Task: estimate the ML-r2SCAN result for HfY on top of a-SiO2 (remark: a learned potential made the glass).
Answer: unrelaxed W_sep 3.14 J/m²